# ML estimates for real and hypothetical materials (not simulated directly)

## single-layer BiOI in contact with Rh(110)
ML-r2SCAN+rVV10 results
unrelaxed work of separation: 1.05 J/m²

## single-layer Bi₂Te₃ in contact with Ca₂N
ML-r2SCAN+rVV10 results
unrelaxed work of separation: 2.00 J/m²

## single-layer Bi₂Te₃ in contact with Pt(111)
ML-r2SCAN+rVV10 results
unrelaxed work of separation: 1.65 J/m²

## single-layer TiS₃ in contact with Ir(111)
ML-r2SCAN+rVV10 results
unrelaxed work of separation: 2.11 J/m²

## single-layer WSSe (S side down) in contact with HfSiS
ML-r2SCAN+rVV10 results
unrelaxed work of separation: 0.29 J/m²

## single-layer BiOBr in contact with Cu(100)
ML-r2SCAN+rVV10 results
unrelaxed work of separation: 0.50 J/m²

## single-layer SnSe₂ in contact with Nb₂CS₂
ML-r2SCAN+rVV10 results
unrelaxed work of separation: 0.26 J/m²

## single-layer GeS in contact with Pd(100)
ML-r2SCAN+rVV10 results
unrelaxed work of separation: 2.96 J/m²

## single-layer GaS in contact with AuIn₂(111)
ML-r2SCAN+rVV10 results
unrelaxed work of separation: 0.28 J/m²

## single-layer SnSe in contact with graphite
ML-r2SCAN+rVV10 results
unrelaxed work of separation: 0.35 J/m²

## monolayer BiOI on Ti(10-11)
ML-r2SCAN+rVV10 results
unrelaxed work of separation: 1.37 J/m²

## monolayer InSe on Zn(0001)
ML-r2SCAN+rVV10 results
unrelaxed work of separation: 0.35 J/m²

## single-layer SnSe in contact with PdTe₂
ML-r2SCAN+rVV10 results
unrelaxed work of separation: 0.43 J/m²

## single-layer BiOI in contact with Ir(111)
ML-r2SCAN+rVV10 results
unrelaxed work of separation: 0.59 J/m²

## monolayer GaS on ZrN(100)
ML-r2SCAN+rVV10 results
unrelaxed work of separation: 1.45 J/m²

## single-layer MoSe₂ in contact with TaC(100)
ML-r2SCAN+rVV10 results
unrelaxed work of separation: 0.72 J/m²

## single-layer PdS₂ in contact with Nb(110)
ML-r2SCAN+rVV10 results
unrelaxed work of separation: 6.21 J/m²

## monolayer SnS on Al(100)
ML-r2SCAN+rVV10 results
unrelaxed work of separation: 0.50 J/m²

## single-layer phosphorene in contact with Pt(111)
ML-r2SCAN+rVV10 results
unrelaxed work of separation: 2.96 J/m²

## single-layer WSSe (S side down) in contact with IrO₂(110)
ML-r2SCAN+rVV10 results
unrelaxed work of separation: 0.54 J/m²

## monolayer antimonene on HfSiS
ML-r2SCAN+rVV10 results
unrelaxed work of separation: 0.28 J/m²

## single-layer MoSi₂N₄ in contact with Ga(010)
ML-r2SCAN+rVV10 results
unrelaxed work of separation: 0.25 J/m²

## single-layer MoSSe (Se side down) in contact with Ta₂Se
ML-r2SCAN+rVV10 results
unrelaxed work of separation: 0.34 J/m²

## single-layer MoSSe (S side down) in contact with PtTe
ML-r2SCAN+rVV10 results
unrelaxed work of separation: 0.34 J/m²